## Ac2 Mg2 N4 Sr1 (space group #8)
ML-DFT (r2SCAN) results
Debye temp. (from avg. phonon frequency): 514 K